Estimated by a model fitted to DFT

estimated HSE06 run on wurtzite GaN, Ge_Ga-Hf_Ga pair finished: binding energy for all-neutral constituents = -0.43 eV
ML-HSE06 run on 4H-SiC (P63mc), complex of Ga in place of one C atom and interstitial F finished: pair binding energy for a Fermi level at the conduction band's bottom = -0.1 eV
ML-predicted HSE06 run on α-Al2O3, nearest-neighbour configuration of one Si atom in place of a host O atom and La at a site normally held by Al finished: reaction energy gain for La_Al(0) + Si_O(-1) → La_Al–Si_O(-1) = 0.64 eV
ML-HSE06 run on β-Ga2O3, complex of a C_Ga substitution and substitutional chlorine on the oxygen sublattice finished: binding energy for C_Ga(+2) + Cl_O(+1) → C_Ga–Cl_O(+3) = 0.05 eV